Surrogate-model predictions (not simulated directly):

| formula | symmetry | system | theory | remark | result |
|---|---|---|---|---|---|
| Sb(01$\bar{1}$2)/1L MoTe$_2$ contact | - | - | ML-r²SCAN+rVV10 | - | unrelaxed work of separation 0.37 J/m² |
| P3 Rh4 Se5 | R3 | - | ML-r²SCAN | - | bulk modulus 144 GPa |
| Y in Pt at 800 K | - | - | ML-r²SCAN | - | free energy of segregation to grain boundaries -0.68 eV |
| junction between Si$_{0.125}$Ge$_{0.875}$ and Si$_{0.75}$Ge$_{0.25}$, coherently strained to (001)-oriented ZnS$_{0.875}$Se$_{0.125}$ | - | - | ML-HSE06 + SOC | this method failed a lab check | hole barrier from the first layer into the second 0.67 eV |
| Gd3Fe5O12 | Ia-3d | - | ML-PBEsol | without LO-TO splitting | highest zone-center phonon frequency 694 cm-1 |
| molybdenum | Im$\bar{3}$m | Ag at infinite dilution | ML-r²SCAN | - | heat of solution from its element 1.98 eV |
| Co(0001)/1L α-In$_2$Se$_3$ (octahedral In down) contact | - | - | ML-r²SCAN+rVV10 with HSE06 band edges | this method failed a lab check | electron barrier -0.31 eV |
| amorphous hafnium yttrium oxynitride (Y/(Hf+Y) = 0.44, N/(N+O) = 0.75) | - | - | ML-r²SCAN | a learned potential made the glass | static dielectric constant 23.2 |
| VBr3 | P21/m | Se on Br's site | ML-HSE06 | further charges may be stable | transition level above valence band (0/-1) 1.42 eV |
| ZnO(0001)–YIr$_2$ interface | - | - | ML-r²SCAN with HSE06 band edges | this method failed a lab check | electron barrier -0.38 eV |
| O6 Sr2 Ta1 W1 | Fm$\bar{3}$m | - | ML-r²SCAN+U | - | hole mass 1.33 m_e |
| Al6 As4 O15 | C222 | - | ML-r²SCAN | - | predicted band gap 4.40 eV |